The numbers that follow are not calculations or measurements: all are machine-learned estimates of what the specified method would give. Some random noise has been added.

Here the complex binding energy (neutral pair from neutral constituents, positive = bound) for F_i-Br_O in wurtzite BeO is given by ML-predicted HSE06 as 5.28 eV.
Question: For the complex formed by vanadium incorporated on the germanium sublattice and carbon in an interstitial position in rutile GeO2, what is the binding energy (positive if they attract) (between neutral defects) in ML-predicted HSE06? Answer: about 1.5 eV.
Modelling Ti_{Ga}-La_{Ga} in zinc-blende GaSb (F-43m) with ML-predicted HSE06, one finds that the binding energy (positive if they attract) (between neutral defects) is 0.92 eV.
Here the binding energy (positive if they attract) (between neutral defects) for a nearest-neighbor H_O–N_O pair in rutile titanium(IV) oxide is given by ML-predicted HSE06 as 0.1 eV.
The complex binding energy for neutral pair from neutral constituents (energy released on pairing) that ML-predicted HSE06 assigns to Ag on Zn's site next to interstitial Cl in zinc-blende ZnS (F-43m) is 1.5 eV.
